1. a-Ni<sub>68</sub>B<sub>26</sub>Co<sub>6</sub>: ML-r²SCAN (remark: a learned potential made the glass) ρ 8.26 g/cm^3
2. a-W<sub>55</sub>Si<sub>19</sub>Ti<sub>15</sub>Y<sub>11</sub>: ML-r²SCAN (remark: a learned potential made the glass) ρ 11.87 g/cm^3
3. non-crystalline 83.5SiO<sub>2</sub>-7.1Al<sub>2</sub>O<sub>3</sub>-6.6ZrO<sub>2</sub>-2.7B<sub>2</sub>O<sub>3</sub> (mol%): ML-r2SCAN+rVV10 (remark: a learned potential made the glass) ρ 2.40 g/cm^3
4. a-Ga<sub>8</sub>As<sub>30</sub>In<sub>62</sub>: ML-r2SCAN+rVV10 (remark: a learned potential made the glass) ρ 6.51 g/cm^3
5. amorphous W86Sb14 oxide: ML-r2SCAN+rVV10 (remark: a learned potential made the glass) ρ 5.48 g/cm^3
6. non-crystalline B<sub>42</sub>Au<sub>51</sub>Ca<sub>7</sub>: ML-r²SCAN (remark: a learned potential made the glass) ρ 11.86 g/cm^3
7. non-crystalline Si<sub>0.58</sub>Mg<sub>0.42</sub>O<sub>0.709</sub>N<sub>0.58</sub>: ML-r2SCAN+rVV10 (remark: a learned potential made the glass) ρ 2.87 g/cm^3
8. a-Fe<sub>67</sub>W<sub>22</sub>Ta<sub>7</sub>B<sub>4</sub>: ML-r²SCAN (remark: a learned potential made the glass) ρ 11.72 g/cm^3
9. amorphous Zn44P39Hf17 oxide: ML-r2SCAN+rVV10 (remark: a learned potential made the glass) ρ 4.83 g/cm^3
10. a-Co<sub>41</sub>La<sub>43</sub>W<sub>16</sub>: ML-r²SCAN (remark: a learned potential made the glass) ρ 8.42 g/cm^3
11. non-crystalline 81.7TeO<sub>2</sub>-18.3B<sub>2</sub>O<sub>3</sub> (mol%): ML-r2SCAN+rVV10 (remark: a learned potential made the glass) ρ 4.91 g/cm^3
12. glassy AlHfON (20.4 at.% Al, 20.4 at.% Hf, 34.9 at.% O and 24.3 at.% N): ML-r2SCAN+rVV10 (remark: a learned potential made the glass) ρ 7.07 g/cm^3